Estimates, from a fitted model

We note that Zr0.97Ti0.03O2 has an ML-estimated high-frequency permittivity of 4.83.